Rough figures, taken from calculations and perturbed at random

formula & space group & system & functional & remark & result \\
\hline
rhombohedral AlLaO₃ & R3̄c & Hᵢ–Vac_Al complex & approximate hybrid DFT (HSE06) & the host may rearrange around v_Al–H_i(+1); the host may rearrange around v_Al–H_i(0) & charge-state transition level (+/0) referenced to the VBM 1.15 eV \\
wurtzite GaN & - & Zn_Ga–Mg_Ga complex & approximate hybrid DFT (HSE06) & - & charge-state transition level (-/2-) referenced to the VBM 1.07 eV \\
cubic BAs & F4̄3m & Hᵢ–Vac_B complex & approximate hybrid DFT (HSE06) & - & charge-state transition level (0/-) referenced to the VBM 0.98 eV \\
wurtzite ZnO & - & S_O–Li_Zn complex & approximate hybrid DFT (HSE06) & - & charge-state transition level (+/-) referenced to the VBM 1.26 eV \\
h-BN & P6₃/mmc & Be_B–B_N complex & approximate hybrid DFT (HSE06) & - & charge-state transition level (0/-) referenced to the VBM 2.4 eV \\
monoclinic HfO₂ & - & Hᵢ–Vac_Hf complex & approximate hybrid DFT (HSE06) & the host may rearrange around v_Hf–H_i(0) & charge-state transition level (0/-) referenced to the VBM 2.09 eV \\
alpha-Al₂O₃ & R3̄c & Vac_O–Ca_Al complex & approximate hybrid DFT (HSE06) & - & charge-state transition level (+/0) referenced to the VBM 4.61 eV \\
Si-I & - & Vac_Si–Sn_Si complex & approximate hybrid DFT (HSE06) & - & charge-state transition level (0/-) referenced to the VBM 0.7 eV \\
alpha-quartz GeO₂ & - & Y_Ge–F_O complex & approximate hybrid DFT (HSE06) & - & charge-state transition level (0/2-) referenced to the VBM 5.16 eV \\
cassiterite (SnO₂) & - & N_O–F_O complex & approximate hybrid DFT (HSE06) & F_O–N_O(+6) can rearrange into a lower defect; F_O–N_O(+6) may not be converged; F_O–N_O(+5) may not be converged; the host may rearrange around F_O–N_O(+5); the host may rearrange around F_O–N_O(+6) & charge-state transition level (6+/5+) referenced to the VBM -0.02 eV \\
alpha-quartz SiO2 & P3221 & S on O's site next to interstitial K & approximate hybrid DFT (HSE06) & S_O–K_i(+2) is lower with its parts further apart; S_O–K_i(+1) is lower with its parts further apart & charge-state transition level (2+/+) referenced to the VBM 0.69 eV \\
ZnGaInO₄ & P2/m & W_In–Mg_Zn complex, an ordered alloy & approximate hybrid DFT (HSE06) & - & charge-state transition level (2+/+) referenced to the VBM 2.33 eV \\
C-type Sc₂O₃ & - & Vac_O–Si_Sc complex & approximate hybrid DFT (HSE06) & - & charge-state transition level (3+/2+) referenced to the VBM 4 eV \\
wurtzite AlN & P63mc & Mn on Al's site & approximate hybrid DFT (HSE06) & - & charge-state transition level (+/0) referenced to the VBM 1.43 eV \\
baddeleyite (ZrO₂) & - & Fᵢ–Cl_O complex & approximate hybrid DFT (HSE06) & - & charge-state transition level (0/-) referenced to the VBM 5.08 eV \\
ordered Hf₀.₅Zr₀.₅O₂ & Pc & Sc_Hf–N_O complex, an ordered alloy & approximate hybrid DFT (HSE06) & - & charge-state transition level (3+/2+) referenced to the VBM 1.37 eV \\
HfSiO4 & I41/amd & Al on Si's site next to Si on Hf's site & approximate hybrid DFT (HSE06) & Al_Si–Si_Hf can rearrange into a lower defect & charge-state transition level (-/2-) referenced to the VBM 6.16 eV \\
4H-SiC & - & Si_C & approximate hybrid DFT (HSE06) & - & charge-state transition level (+/0) referenced to the VBM 0.16 eV \\
cuprite (Cu₂O) & - & Cl_O–Cl_O complex & approximate hybrid DFT (HSE06) & - & charge-state transition level (2+/+) referenced to the VBM 1.03 eV \\
β-Si₃N₄ & P6₃/m & Ge_Si–C_N complex & approximate hybrid DFT (HSE06) & - & charge-state transition level (0/-) referenced to the VBM 1.66 eV \\
2H-WSe2 & P63/mmc & Cl on Se's site next to a vacancy of W & approximate hybrid DFT (HSE06) & at or just beyond a band edge in HSE06 & charge-state transition level (+/0) referenced to the VBM 0.32 eV \\
bixbyite In₂O₃ & Ia3̄ & Mo_In–C_O complex & approximate hybrid DFT (HSE06) & the host may rearrange around C_O–Mo_In(+8); C_O–Mo_In(+8) may not be converged; C_O–Mo_In(+6) has rearranged away from the named sites; C_O–Mo_In(+6) may not be converged; the host may rearrange around C_O–Mo_In(+6); a level of C_O–Mo_In may be missing & charge-state transition level (8+/6+) referenced to the VBM 0.72 eV \\
zincblende Si₀.₅Ge₀.₅ & - & Hᵢ–Vac_Ge complex, an ordered alloy & approximate hybrid DFT (HSE06) & v_Ge–H_i(-2) can rearrange into a lower defect; v_Ge–H_i(-3) can rearrange into a lower defect; at or just beyond a band edge in HSE06 & charge-state transition level (2-/3-) referenced to the VBM 1.11 eV \\
cubic diamond (C) & - & Cᵢ–Al_C complex & approximate hybrid DFT (HSE06) & Al_C–C_i(+3) has rearranged away from the named sites; Al_C–C_i(+3) may not be converged; Al_C–C_i(+2) has rearranged away from the named sites & charge-state transition level (3+/2+) referenced to the VBM 0.47 eV \\